Estimates, from a fitted model

# ML-estimated Debye temperature [kelvin]; ML-estimated room-temperature thermal conductivity [W/(m K)]
pyrochlore Y2Pt2O7 = 451 6.5
tetragonal Mn2.66Rh5B1.96P0.04 (P4/mbm, #127) = 356 14.1
NaAl0.98Ga0.02Ge = 277 2.93
Co2O3 = 619 17.2
Cu0.72Cr0.28 = 348 37.9
In1.5Fe0.5O3 = 447 8.9
LaNiAs3 = 304 4.46
Sr0.3Ba0.7Co2As2 = 289 12.4
Ca4Ir3H12 = 365 17.0
In2Te6C3 = 148 1.41
tetragonal Pd2PtAs2 (I4/mmm, #139) = 221 17.2
Ba2Zn2As3 = 250 1.20
Ir0.96Rh0.04Ge = 220 8.8
tetragonal SrAuGe3 (I4mm, #107) = 260 28.5
SrNaScGe2O7 = 430 2.03
SiV2Al20 = 459 17.2